Fe$_{3}$Co$_{3}$Ga$_{2}$B (P$\bar{6}$2m) was studied in ML-r2SCAN, where its plasma frequency equals 3.73 eV.

Sr$_{2}$Ni$_{16}$Ga (R3m) was studied in ML-r2SCAN, where its plasma frequency equals 2.82 eV.

Pd$_{8}$Au$_{2}$B (Imm2) was studied in ML-r2SCAN, where its plasma frequency equals 4.30 eV.

Within ML-r2SCAN, TiTaCP (P63mc) is found to have a plasma frequency of 2.79 eV.